Machine-learning estimates, not calculations

Formula  Method  Work of separation per unit area [J/m2]
TaS3(10-1) [P21/m]/V2B3(010) [Cmcm] stack  surrogate r2SCAN+rVV10  2.2